Estimates, from a fitted model

# ML-estimated κ_L [W/(m K)]; ML-estimated highest Γ-point phonon frequency [cm⁻¹]; ML-estimated thermal conductivity κ [W/(m K)]; ML-estimated heat of formation [eV/atom]; ML-estimated shear modulus G [GPa]
MgLaFe₂Sb₂: 2.42 270 1.87 -0.52 36.4
Eu₀.₉₆Fe₄Sb₅.₉₇P₅.₉₇: 3.64 410 3.31 -0.38 78
Ca₀.₈₄₆Ce₀.₀₉₄Ru₄Sb₁₂.₀₇: 1.72 250 2.07 -0.32 51
Ge0.99Ti0.02Te0.9S0.1 (R3m): 1.22 210 1.14 -0.22 19.9
Ta0.81Co0.8Rh0.2Sb: 2.62 290 2.95 -0.36 71
Rb₂Sr₃Ag₁₂Te₁₀: 0.282 170 0.245 -0.66 12.7
AlSiTe3: 1.88 540 1.24 -0.37 16.2
Rb₂TeSe₄: 0.66 240 0.59 -0.68 9.5
MnPPt: 4.49 390 6.0 -0.60 51
NaYSi: 2.55 290 2.48 -0.52 33.4
Cu₀.₉₃InFe₀.₀₇Se₂: 3.72 220 3.65 -0.51 21.4
GeBi₂Sn: 1.41 160 12.9 -0.03 17.9
YRhAl₂: 5.6 360 21.2 -0.9 50
Nb₀.₈₁Pd₀.₇Ni₀.₃Sb: 2.92 260 4.29 -0.42 44.1
Sb₂TeI: 0.76 170 0.74 -0.16 12.8
Fe₀.₁₈Cr₀.₈₂Sb₂: 2.34 250 2.71 -0.08 49.7
Li₀.₁Lu₁.₆₅Ni₂₀.₉B₆: 4.61 600 24.8 -0.32 87
Cu0.005Ag0.005Bi2Se3: 0.90 170 1.01 -0.29 18.8
Dy2SnTe4: 0.93 150 0.82 -1.2 23.4
VAgSn: 2.74 230 2.35 0.01 38.8
Pt0.95Ir0.05Sb2: 5.6 200 5.4 -0.54 64
BaS₀.₅Se₀.₅: 4.36 170 3.77 -2.4 24.6
EuMg2As2: 4.92 260 4.72 -1.1 37.0
Pb0.4Sn0.4In0.19Zn0.01Te: 0.98 51 1.00 -0.34 20.8
GeBi₄S₇: 0.82 320 0.72 -0.34 22.1
La₂EuCd₈P₈: 1.96 290 2.19 -0.68 32.3
Ba₆Zr₃Be₄Ni₄Sb₁₂: 2.04 430 3.60 -0.79 31.1
FeSi0.9Ge0.1: 9.6 460 6.5 -0.37 120
LuNi₀.₉₈Pd₀.₀₂Sb: 5.7 200 4.01 -0.9 61
Sn₂SSe: 0.93 250 1.18 -0.49 20.9
ScTe6Pt: 1.95 210 2.59 -0.57 19.7
RuSn0.28P2Te0.72: 5.8 450 5.0 -0.44 73